Note: every value here is a machine-learned estimate of the named method's result; none was calculated or measured. Some random noise has been added.

The ML-predicted r2SCAN functional places the segregation energy (best interface site versus semiconductor bulk, negative values favour pile-up) for a substitutional S atom at the interface of Si (001) with an overlayer of amorphous Nb₂O₅ (remark: an idealized interface; a learned potential made the glass) at -3.0 eV.
For reference, the ML-predicted HSE06 attachment energy (one extra neutral interstitial joining a neutral cluster, positive if bound) for a vacant site bordered by two As in substitutional positions in diamond-cubic Ge after capturing the Nb_i defect is about 2.43 eV.
Modelling the Rh (001)/bixbyite-structured In₂O₃ (110) boundary decorated with an amount of O equivalent to 0.84 ML (remark: not checked against measurements) with ML-predicted r2SCAN, one finds that the work of adhesion (energy per area to part the interface into relaxed surfaces, leaving the impurity where the energy is lower) is 0.3 J m-2.
For a La_Si-Zn_Ge pair in zincblende Si0.5Ge0.5 (F-43m, No. 216, chemically ordered alloy), the pair binding energy (energy cost of separating the pair) for neutral pair from neutral constituents at the ML-predicted HSE06 level of theory is 1.27 eV.
For the binding energy (positive if they attract) (between neutral defects) for a vacancy of Te next to interstitial C in ZnTe (F-43m), the ML-predicted HSE06 value is 3.9 eV.
The entry for chromium in an interstitial position complexed with gold replacing germanium in zinc blende SiGe (F-43m, ordered alloy) records the ML-predicted HSE06 association energy for neutral pair from neutral constituents (positive = bound) as about 1.6 eV.
With ML-predicted r2SCAN+rVV10, the interfacial work of separation (both surfaces relaxed, impurity retained by the one that binds it more strongly) for Pd (001) deposited over N at 3/4 monolayer coverage on TiN (001) (remark: this method has passed no lab check, and failed one on pairs that react) is about 0.4 J m-2.
Modelling the As_Ge-Cr_i associate in zinc-blende Si0.5Ge0.5 (F-43m, modeled as an ordered alloy) with ML-predicted HSE06, one finds that the binding energy (energy released on pairing) for neutral defects is 0.59 eV.
[ML-predicted r2SCAN] The segregation energy (energy change on moving the dopant from inside the semiconductor to its most stable interface site) for the TiRu/Si (001) interface with an extra Cl atom between lattice sites (remark: an idealized interface) is -3.2 eV.
Method: ML-predicted HSE06; property: association energy (neutral defects, > 0 is attractive); structure: a vacancy–fluorine defect pair (v_B–F_N) in BN (F-43m, cubic); value: 6.5 eV.
The short answer is that the ML-predicted r2SCAN segregation energy (energy change on moving the dopant from inside the semiconductor to its most stable interface site) for Mn at an interstitial site at the SiGe (110) face beneath a layer of Hf₅Ga₃ (remark: an idealized interface) is -3.43 eV.
What does ML-predicted HSE06 give for the binding energy (energy cost of separating the pair) for neutral pair from neutral constituents of Ni on Si's site next to interstitial Fe in diamond cubic Si (Fd-3m)? 2.10 eV.
With the ML-predicted r2SCAN functional, the interfacial work of separation for a film of Rh (111) on Si-terminated La₂SiO₅ (010) with H at 0.50 monolayer coverage at the interface (remark: not checked against measurements) works out to 0.5 J m-2.
